Throughout this document, values are a machine-learned model's estimates of what the named functional would produce, not calculations or measurements. Some random noise has been added.

For interstitial B attached to the dopant-decorated vacancy SV in Si (remark: all defects neutral), the ML-HSE06 binding energy of the added interstitial is 5.9 eV.
The ML-r2SCAN functional places the energy of segregation (dopant at the optimal interface site minus dopant in the semiconductor) for a single Mo interstitial located at the Si(111)/WGe2 boundary (remark: an idealized interface) at -1.9 eV.
In the ML-HSE06 description of the 1NN complex of one Li atom in place of a host In atom with Sb on the In sublattice in In2O3 (remark: all defects neutral), the pair binding energy is 4.05 eV.
Within ML-HSE06, the defect-pair binding energy (all species neutral, positive for attraction) for the nearest-neighbour configuration of substitutional Cd on the Ge site and Bi substituting for Ge in SiGe, ordered as zinc blende (the real alloy is random) comes to about 1.3 eV.
Based on ML-HSE06, the binding energy for the Cu_i defect next to an interstitial Ti atom in bixbyite Y2O3 (remark: all defects neutral) is estimated at about 0.8 eV.
The predicted binding energy for Bi substituting for Si next to substitutional W in Si (Fd-3m) (remark: all defects neutral), using ML-HSE06, is about 1.8 eV.
The value we adopt for the ML-r2SCAN minimum segregation energy (interface minus semiconductor interior, at the most favourable site) of the CuSe2/Ge(111) interface with In on a host lattice site (remark: an idealized interface) is about -1.0 eV.
With the ML-HSE06 functional, the binding energy (energy released when two neutral defects form a neutral pair) for the P-on-O substitution next to an interstitial Sc atom in monoclinic ZrO2 works out to about 3.20 eV.
Within the ML-r2SCAN approximation, the dopant segregation energy for Ti3Au on Si(001) with a substitutional Sb atom at the interface (remark: an idealized interface) takes the value -1.07 eV.
Result for a pair of adjacent defects in SiGe, ordered as zinc blende (the real alloy is random) comprising Br substituting for Si and interstitial F, ML-HSE06 level, pairing energy (isolated neutral defects minus neutral pair, positive if bound): 2.18 eV.
Checked the ML-r2SCAN+rVV10 work of separation for a film of Ru(0001) on baddeleyite-type HfO2(111) with Ti at an areal density of 4.1 nm^-2 at the interface (remark: this method failed a lab check: a work of adhesion's change between two substrates) and got 1.6 J/m2.
Note that the ML-r2SCAN solute segregation energy (energy with the dopant at its preferred interface site less that with it in the semiconductor) for interstitial Cl at the interface that SiGe(001) forms with Ti2N (relaxed from COD 1100031) (remark: an idealized interface) is -2.56 eV.
With ML-HSE06, the pairing energy (isolated neutral defects minus neutral pair, positive if bound) for a complex of a single Sc atom replacing In and an interstitial Nb atom at nearest-neighbour separation in In0.5Ga0.5As, with In and Ga in alternate (001) planes (the real alloy is mostly random) is 0.8 eV.
This section concerns amorphous Tb2O3 on Si(001) with Ru at an interstitial site at the interface (remark: an idealized interface; a learned potential made the glass), whose bulk-to-interface transfer energy (dopant energy at the best interface site minus that in the semiconductor) in ML-r2SCAN is about -0.9 eV.
With the ML-HSE06 functional, the pairwise binding energy for the 1NN complex of the As_O substitutional defect with In occupying one Hf site in monoclinic HfO2 (remark: all defects neutral) works out to 1.61 eV.
